# Predictions of a model fitted to DFT for known or invented materials (not simulated directly)

| Crystal | Symmetry | Case | Theory | Remark | Result |
|---|---|---|---|---|---|
| AgIn<sub>3</sub>As<sub>2</sub>Se<sub>2</sub> (001) surface | P-4m2 | - | ML-r²SCAN | - | valence band maximum below the vacuum level 5.73 eV |
| amorphous TiO<sub>2</sub>-ZrO<sub>2</sub> (molar ratio 86:14) | - | - | ML-r2SCAN+rVV10 | a learned potential made the glass | energy of formation from the elements -3.35 eV per atom |
| LiAlAs<sub>2</sub>O<sub>7</sub> | C2 | at a temperature of 300 K | ML-r²SCAN | - | lattice thermal conductivity κ<sub>pure</sub> of isotopically pure material 4.2 W/(m K) |
| Ga<sub>2</sub>AlP<sub>3</sub> | I-4m2 | - | ML-r2SCAN+rVV10 | - | isotopically pure average lattice thermal conductivity at room temperature (r2SCAN, BTE) 54 W/(m K) |
| Ir(111) on BaO-ended BaZrO3(001) (cubic perovskite structure) | - | - | ML-r2SCAN+rVV10 with HSE06 band edges | - | barrier height Φ<sub>Bn</sub> 2.52 eV |
| junction between AlAs and Zn<sub>0.5</sub>Cd<sub>0.5</sub>S<sub>0.125</sub>Se<sub>0.625</sub>Te<sub>0.25</sub>, coherently strained to (110)-oriented Cd<sub>0.4375</sub>Mg<sub>0.5625</sub>S<sub>0.9375</sub>Se<sub>0.0625</sub> | - | - | ML-HSE06 + SOC | this method failed a lab check | conduction band step from AlAs to Zn<sub>0.5</sub>Cd<sub>0.5</sub>S<sub>0.125</sub>Se<sub>0.625</sub>Te<sub>0.25</sub> -0.54 eV |
| SrLa4Co2 | C2/m | (11-2) surface | ML-RPBE | - | H adsorption energy (RPBE) -0.66 eV |
| calcium cyanate | Cc | - | ML-HSE | - | ε<sub>∞</sub> 3.06 |